Surrogate-model predictions for real and hypothetical materials

[ML-r2SCAN+rVV10 with HSE06 band edges] I4/mcm Nb5Ge3(211) on P42/mnm SnO2(100) (remark: this method failed a lab check): E_c − E_F at the interface = -0.4 eV
[ML-r2SCAN+rVV10 with HSE06 band edges] Pnma Ni3B (010) deposited on P-3m1 Ge2Sb2Te5 (0001) (remark: this method failed a lab check): E_c − E_F at the interface = 0.1 eV
[ML-r2SCAN+rVV10 with HSE06 band edges] R-3m Bi (01-15) deposited on Pn-3m Cu2O (110) (remark: this method failed a lab check): E_c − E_F at the interface = 1.0 eV
[ML-r2SCAN+rVV10 with HSE06 band edges] Fm-3m Ag (100) deposited on R3m InSe (0001), fit 2 (remark: this method failed a lab check): E_c − E_F at the interface = -0.3 eV
[ML-r2SCAN+rVV10 with HSE06 band edges] Fm-3m Pt(110) on I-42d CuAlS2(101) (remark: this method failed a lab check): E_c − E_F at the interface = 2.1 eV
[ML-r2SCAN+rVV10 with HSE06 band edges] Fm-3m Cu (111) deposited on F-43m TmNiSb (100), fit 3 (remark: this method failed a lab check; 4f levels left out): E_c − E_F at the interface = 0.2 eV
[ML-r2SCAN+rVV10 with HSE06 band edges] Fm-3m Ag (100) deposited on Pbam Pb3O4 (100) (remark: this method failed a lab check): E_c − E_F at the interface = 0.1 eV
[ML-r2SCAN+rVV10 with HSE06 band edges] Pmmn RuB2 (110) deposited on Fd-3m MgRh2O4 (110) (remark: this method failed a lab check): E_c − E_F at the interface = 1.6 eV
[ML-r2SCAN+rVV10 with HSE06 band edges] Pm-3m NiAl (110) deposited on P63mc InN (11-20) (remark: this method failed a lab check): E_c − E_F at the interface = -0.8 eV
[ML-r2SCAN+rVV10 with HSE06 band edges] P-6m2 NbN(10-10) on Ia-3 Dy2O3(110) (remark: this method failed a lab check; 4f levels left out): E_c − E_F at the interface = 2.2 eV
[ML-r2SCAN+rVV10 with HSE06 band edges] P63/mcm Zr5Ge3 (10-10) deposited on P-4m2 Ga2AsP (100) [zincblende (110)] (remark: this method failed a lab check): E_c − E_F at the interface = 1.0 eV
[ML-r2SCAN+rVV10 with HSE06 band edges] Fm-3m Au(111) on P-3m1 Mg3Sb2(10-11) (remark: this method failed a lab check): E_c − E_F at the interface = 0.3 eV
[ML-r2SCAN+rVV10 with HSE06 band edges] I4/m Nb5Se4 (110) deposited on P41212 SiO2 (001) (remark: this method failed a lab check): E_c − E_F at the interface = 2.9 eV
[ML-r2SCAN+rVV10 with HSE06 band edges] Fm-3m Pt (111) deposited on I-42d SiO2 (001), fit 4 (remark: this method failed a lab check): E_c − E_F at the interface = 4.2 eV
[ML-r2SCAN+rVV10 with HSE06 band edges] P63/mmc Lu (0001) deposited on Pn-3m SiC2N4 (111) (remark: this method failed a lab check): E_c − E_F at the interface = 2.0 eV
[ML-r2SCAN+rVV10 with HSE06 band edges] Pnnm Pd2B (010) deposited on Fm-3m KCl (100) (remark: this method failed a lab check): E_c − E_F at the interface = 2.7 eV